Estimated by a model fitted to DFT

According to estimated r²SCAN+rVV10, cubic silicon(110) covered by orthorhombic zirconium digermanide (010) (remark: this method failed a lab check: work of separation) has a work of separation of 2.64 J/m².

At the estimated r²SCAN+rVV10 level, Cmcm ZrSi(010) on Fm-3m Au(100) shows a work of separation of 2.8 J/m².

According to estimated r²SCAN+rVV10, Pnma Sr3GeO(010) on R-3m B(01-12) has a work of separation of 2.36 J/m².

According to estimated r²SCAN+rVV10, tetragonal copper cadmium germanium selenide (001) covered by tetragonal tin(IV) fluoride (001) has a work of separation of 0.33 J/m².

At the estimated r²SCAN+rVV10 level, hexagonal SrAg₅(0001) covered by cubic praseodymium hexaboride (111) shows a work of separation of 1.69 J/m².

According to estimated r²SCAN+rVV10, zinc-blende aluminum antimonide (111)A covered by tetragonal FeNi(101) (remark: this method failed a lab check: work of separation) has a work of separation of 2.09 J/m².

According to estimated r²SCAN+rVV10, orthorhombic V₆Si₅(110) covered by hexagonal cobalt(0001) has a work of separation of 4.73 J/m².

According to estimated r²SCAN+rVV10, hexagonal nickel nitride (10-11) covered by rhombohedral bismuth(01-12) has a work of separation of 2.56 J/m².

According to estimated r²SCAN+rVV10, the hafnium(0001)/anti-CdI2-type tantalum hemicarbide (0001) interface (remark: this method has passed no lab check, and failed one on pairs that react) has a work of separation of 4.77 J/m².

According to estimated r²SCAN+rVV10, rock-salt lithium iodide (100) covered by tetragonal platinum(II) sulfide (001) has a work of separation of 0.22 J/m².

At the estimated r²SCAN+rVV10 level, rhombohedral diyttrium carbide (0001) covered by tetragonal tantalum phosphide (101) shows a work of separation of 3.76 J/m².

At the estimated r²SCAN+rVV10 level, AlB2-type yttrium disilicide (10-10) covered by orthorhombic Ru₄Si₃(001) shows a work of separation of 3.38 J/m².

According to estimated r²SCAN+rVV10, cubic potassium hexachloroplatinate (100) covered by hexagonal cadmium sulfide (10-10) has a work of separation of 0.31 J/m².

According to estimated r²SCAN+rVV10, tetragonal lanthanum oxytelluride (102) covered by tetragonal lead titanate (100) has a work of separation of 1.61 J/m².

According to estimated r²SCAN+rVV10, tetragonal scandium phosphate (110) covered by cubic ZrRh₃(111) (remark: this method failed a lab check: work of separation) has a work of separation of 1.47 J/m².

At the estimated r²SCAN+rVV10 level, P2/c MgWO4(110) on Pnma LaScO3(001) shows a work of separation of 1.31 J/m².

According to estimated r²SCAN+rVV10, the cerium(111)/V-ended A15-type trivanadium silicide (111) interface (remark: this method has passed no lab check, and failed one on pairs that react) has a work of separation of 3.19 J/m².

At the estimated r²SCAN+rVV10 level, cubic beryllium sulfide (100) covered by fcc palladium(111) (remark: this method failed a lab check: work of separation) shows a work of separation of 1.92 J/m².

According to estimated r²SCAN+rVV10, hexagonal molybdenum ditelluride (0001) covered by hexagonal tungsten diboride (0001) (remark: this method failed a lab check: work of separation) has a work of separation of 1.8 J/m².

According to estimated r²SCAN+rVV10, the barium(110)/titanium dioxide (110) (rutile type) interface (remark: this method failed a lab check: a work of adhesion's change between two substrates) has a work of separation of 2.01 J/m².

At the estimated r²SCAN+rVV10 level, rock-salt neodymium monotelluride (100) covered by cubic vanadium nitride (100) shows a work of separation of 1.12 J/m².

According to estimated r²SCAN+rVV10, fluorite-type mercuric fluoride (100) covered by L10 NbIr(110) (remark: this method failed a lab check: work of separation) has a work of separation of 4.01 J/m².

According to estimated r²SCAN+rVV10, the molybdenum(110)/zirconia(−111) (baddeleyite type) interface (remark: this method failed a lab check: a work of adhesion's change between two substrates) has a work of separation of 1.82 J/m².

According to estimated r²SCAN+rVV10, tetragonal zinc fluoride (100) covered by orthorhombic thallium iodide (010) has a work of separation of 0.31 J/m².

According to estimated r²SCAN+rVV10, tetragonal InGaP₂(100) [zincblende (110)] covered by orthorhombic palladium monosilicide (101) (remark: this method failed a lab check: work of separation) has a work of separation of 1.32 J/m².

At the estimated r²SCAN+rVV10 level, orthorhombic Sr₂PdO₃(001) covered by tetragonal hafnium dihydride (101) (remark: this method failed a lab check: work of separation) shows a work of separation of 0.9 J/m².

At the estimated r²SCAN+rVV10 level, Immm Nb3B4(101) on Cmcm FeAl6(001) shows a work of separation of 3.7 J/m².

At the estimated r²SCAN+rVV10 level, rhombohedral sodium yttrium sulfide (10-14) covered by orthorhombic LiC(011) shows a work of separation of 0.58 J/m².

According to estimated r²SCAN+rVV10, orthorhombic Te₂SO₇(010) covered by cubic scandium antimonide (100) (remark: this method failed a lab check: work of separation) has a work of separation of 0.35 J/m².

At the estimated r²SCAN+rVV10 level, tetragonal copper aluminum disulfide (110) covered by cubic YIr₂(110) (remark: this method failed a lab check: work of separation) shows a work of separation of 2.1 J/m².

At the estimated r²SCAN+rVV10 level, P63/mmc Zr3Al3C5(0001) on P63/mmc Be(10-11) shows a work of separation of 2.27 J/m².

According to estimated r²SCAN+rVV10, tetragonal Sr₄P₂O(110) covered by MoSi2-type TaNi₂(001) (remark: this method failed a lab check: work of separation) has a work of separation of 1.46 J/m².